FeCo3Pt2 in P4/mmm by ML-r²SCAN+rVV10 → magnitude of the spin polarisation of the Fermi-level density of states 58.8 %
HfMnGe in P63/mmc by ML-r²SCAN → lowest bulk plasmon energy 18.2 eV
Ca5GeTe6 (20-1) surface in C2/m, from the bulk band edges by ML-HSE → EA 2.49 eV
CaRuAs in P4/nmm, neutral Ru vacancy, Ru-rich by ML-r²SCAN → net moment change 0.00 μB